Surrogate-model predictions

I4/mmm In(001) on I4/m Nb4N5(001) by estimated r2SCAN+rVV10 → work of separation 1.05 J/m^2
YGa₂ (101̄1) on Ge₂Sb₂Te₅ (0001) by estimated r2SCAN+rVV10 (remark: this method failed a lab check: work of separation) → work of separation 0.77 J/m^2
RuO₂ (101)/Nb (110) interface by estimated r2SCAN+rVV10 (remark: this method has passed no lab check, and failed one on pairs that react) → work of separation 4.75 J/m^2
PrHg (110) on bcc W (111) by estimated r2SCAN+rVV10 → work of separation 3.03 J/m^2
ZrC (100) on Cr₅B₃ (001) by estimated r2SCAN+rVV10 → work of separation 4.38 J/m^2
HoRh (110) on Zr₉S₂ (001) by estimated r2SCAN+rVV10 → work of separation 3.05 J/m^2
Pt₂Ge (101̄0) on RuGe (100) by estimated r2SCAN+rVV10 (remark: this method failed a lab check: work of separation) → work of separation 3.09 J/m^2
cubic CuI (100) on CsBr (100) by estimated r2SCAN+rVV10 → work of separation 0.61 J/m^2